At the ML-r²SCAN+rVV10 with HSE06 band edges level, a NbSi2(0001) contact on AlGa3N4(010) [wurtzite (11-20)] (remark: this method failed a lab check) shows an electron barrier of 1.24 eV.